Task: estimate the ML-r²SCAN result for HfNbSnC(0001) (#164).
Answer: work function Φ 4.8 eV

Task: estimate the ML-r²SCAN result for the (21-1) surface of Fe5Ge (C2/m).
Answer: work function Φ 4.3 eV

Q: What does ML-LDA give for TiRu2(10-12) (#191)?
A: The work function Φ is 4.5 eV.

Q: What does ML-r²SCAN give for GaZr2SiTe2(0 0 1) (#115)?
A: The work function Φ is 4.8 eV.

Task: estimate the ML-r²SCAN+rVV10 result for the (100) surface of CaAs2 (P21/m).
Answer: work function Φ 2.9 eV

Q: What does ML-r²SCAN give for La2CuPPd4(10-13) (#194)?
A: The work function Φ is 3.4 eV.

Q: What does ML-r²SCAN give for HfZrTi2As2(1 1 2) (#107)?
A: The work function Φ is 3.8 eV.

Task: estimate the ML-r²SCAN result for Y3ZrMo2Os2(1 0 1) (#75).
Answer: work function Φ 3.0 eV

Q: What does ML-r²SCAN give for the (113) surface of Fe4IrSn (P4/mmm)?
A: The work function Φ is 4.6 eV.

Q: What does ML-GGA-PBEsol give for the (11-21) surface of Mg4Ni9Ge6 (P6/mmm)?
A: The work function Φ is 4.4 eV.

Q: What does ML-r²SCAN+rVV10 give for the (100) surface of MgAgIn (F-43m)?
A: The work function Φ is 4.0 eV.

Q: What does ML-r²SCAN give for Eu2AuSi3(0 1 0) (#69)?
A: The work function Φ is 2.2 eV.